# Predictions of a model fitted to DFT for real and hypothetical materials (not first-principles results)

Calculations on MoSi2 (001) on an As2Se3 (010) substrate with ML-r2SCAN+rVV10 (remark: this method failed a lab check) yield a work of separation of 0.95 J/m².
With ML-r2SCAN+rVV10, we obtain for Al (100) on a ScVO4 (100) substrate (remark: this method failed a lab check) a work of separation of 0.95 J/m².